# ML estimates for possibly hypothetical materials (not first-principles results)

[ML-r²SCAN] Ir3Pt2V3(001) surface (#71): ΔE_CO* (r2SCAN) = -1.87 eV